Machine-learning estimates for known or invented materials.

At the ML-HSE06 level, RbLiZnI₄ in P2₁/m shows an estimated band gap of 4.22 eV.
At the ML-r2SCAN level, Sr₄SiSe₂ in I4̄2d shows a static permittivity of 18.5.
According to ML-r2SCAN, Mg₃Ga₄Fe₁₃Co₅Ir₉ in R3m has an estimated band gap of 0.00 eV.
At the ML-r2SCAN level, amorphous Si91Mg9 oxynitride with 22% N (remark: a learned potential made the glass) shows a formation energy of -2.42 eV/atom.
According to ML-r2SCAN+rVV10, Sr₃Cu₉Ni₄As₄Au₄ in Cm has a bulk modulus of 105 GPa.
At the ML-r2SCAN level, a film of Ti₃Au on BeTe (001) shows an interface energy of 0.69 J/m².
According to ML-HSE06, BaBeO₂ in Cmce has an estimated band gap of 5.62 eV.
According to ML-r2SCAN+rVV10, BaSrNi in C2/m has a bulk modulus of 12.9 GPa.
At the ML-HSE06 level, Ba2Mn(PO4)2 in P-1 shows an estimated band gap of 5.26 eV.
At the ML-r2SCAN level, Mn₄FeCo₃Ni₄PdPt₃ in P6̄m2 shows a bulk modulus of 184 GPa.
At the ML-r2SCAN with hybrid band edges level, 1L WS₂ with an a-Sc₀.₅Ga₀.₅O₁.₀₉N₀.₂₇ overlayer (remark: a learned potential made the glass; this method failed a lab check) shows an electron barrier of 1.33 eV.
At the ML-r2SCAN level, Cu₃AgP₈ in Pc shows a mean lattice thermal conductivity with one isotope of each element at 300 K by the Boltzmann equation in r2SCAN of 1.05 W/(m K).